Dy4Mg3Cu9 (space group Fm-3m) by ML-r2SCAN meta-GGA -> plasma energy ħω_p 3.14 eV
MgZrNi6 (space group P-6m2) by ML-r2SCAN meta-GGA -> plasma energy ħω_p 2.85 eV
Ce3Ni2Si8 (space group Cmmm) by ML-r2SCAN meta-GGA -> plasma energy ħω_p 2.29 eV
YbGaGe (space group P63/mmc) by ML-r2SCAN meta-GGA -> plasma energy ħω_p 2.42 eV
La4AgIr (space group F-43m) by ML-r2SCAN meta-GGA -> plasma energy ħω_p 1.40 eV
Ba3PaZr2O9 (space group P-3m1) by ML-r2SCAN meta-GGA -> plasma energy ħω_p 1.49 eV
Rb2Co8CuNi4Sb36 (space group Im-3) by ML-r2SCAN, from the Fermi surface -> average plasma frequency 1.84 eV
Ti2SbTe6 (space group C2/m) by ML-r2SCAN+rVV10 -> plasma energy ħω_p 2.34 eV